Surrogate-model predictions for materials that may not exist

ML-r²SCAN+D3 gives non-crystalline Ga15Ge23Te62 (remark: a learned potential made the glass) a formation energy per atom of -0.06 eV atom⁻¹.
ML-r²SCAN predicts that amorphous Ta40Mg36Ga24 oxide (remark: a learned potential made the glass) has a formation energy per atom of -2.80 eV atom⁻¹.
ML-r²SCAN+D3 predicts that non-crystalline As12Sb7Se81 (remark: a learned potential made the glass) has a formation energy per atom of 0.03 eV atom⁻¹.
ML-r²SCAN+D3 predicts that non-crystalline As68Sb4Se13S15 (remark: a learned potential made the glass) has a formation energy per atom of 0.05 eV atom⁻¹.
ML-r²SCAN+D3 gives non-crystalline Ge22Te67Se11 (remark: a learned potential made the glass) a formation energy per atom of 0.04 eV atom⁻¹.
ML-r²SCAN predicts that amorphous As56Y30Al14 oxide (remark: a learned potential made the glass) has a formation energy per atom of -2.63 eV atom⁻¹.
ML-r²SCAN predicts that non-crystalline 72.9SiO2-17.6La2O3-9.4HfO2 (mol%) (remark: a learned potential made the glass) has a formation energy per atom of -3.21 eV atom⁻¹.
ML-r²SCAN gives amorphous La47Si40Sc13 oxide (remark: a learned potential made the glass) a formation energy per atom of -3.45 eV atom⁻¹.
ML-r²SCAN predicts that non-crystalline 30.7Ta2O5-26.8Sc2O3-42.5SiO2 (mol%) (remark: a learned potential made the glass) has a formation energy per atom of -3.16 eV atom⁻¹.
ML-r²SCAN gives non-crystalline Si0.8Y0.2O1.01N0.593 (remark: a learned potential made the glass) a formation energy per atom of -2.32 eV atom⁻¹.
ML-r²SCAN predicts that amorphous Y40La31Si17Ta12 oxide (remark: a learned potential made the glass) has a formation energy per atom of -3.47 eV atom⁻¹.
ML-r²SCAN gives non-crystalline 48.2SrO-47.1SiO2-4.7Sc2O3 (mol%) (remark: a learned potential made the glass) a formation energy per atom of -3.21 eV atom⁻¹.
ML-r²SCAN+D3 predicts that non-crystalline Sb46Te50Se4 (remark: a learned potential made the glass) has a formation energy per atom of 0.01 eV atom⁻¹.
ML-r²SCAN gives non-crystalline 41Ta2O5-37Al2O3-22La2O3 (mol%) (remark: a learned potential made the glass) a formation energy per atom of -3.21 eV atom⁻¹.
ML-r²SCAN gives non-crystalline Si0.68Mg0.18Y0.14O0.949N0.534 (remark: a learned potential made the glass) a formation energy per atom of -2.32 eV atom⁻¹.
ML-r²SCAN gives non-crystalline 59.9SiO2-27.4La2O3-12.7MgO (mol%) (remark: a learned potential made the glass) a formation energy per atom of -3.33 eV atom⁻¹.
ML-r²SCAN gives non-crystalline Si0.44Y0.31Al0.25O1.028N0.462 (remark: a learned potential made the glass) a formation energy per atom of -2.63 eV atom⁻¹.
ML-r²SCAN+D3 gives amorphous As26Ge15Se33Te26 (remark: a learned potential made the glass) a formation energy per atom of 0.00 eV atom⁻¹.
ML-r²SCAN+D3 predicts that non-crystalline Ga17Ge51Te32 (remark: a learned potential made the glass) has a formation energy per atom of -0.08 eV atom⁻¹.
ML-r²SCAN gives amorphous Sc70Sb30 oxynitride with 13% N (remark: a learned potential made the glass) a formation energy per atom of -2.65 eV atom⁻¹.
ML-r²SCAN gives non-crystalline 55.7MgO-30.7SiO2-13.6Al2O3 (mol%) (remark: a learned potential made the glass) a formation energy per atom of -2.97 eV atom⁻¹.
ML-r²SCAN+D3 predicts that non-crystalline Ga24Te76 (remark: a learned potential made the glass) has a formation energy per atom of -0.11 eV atom⁻¹.
ML-r²SCAN predicts that amorphous S90Ta6Y4 oxide (remark: a learned potential made the glass) has a formation energy per atom of -2.08 eV atom⁻¹.
ML-r²SCAN+D3 gives non-crystalline Ga25Te53S22 (remark: a learned potential made the glass) a formation energy per atom of -0.24 eV atom⁻¹.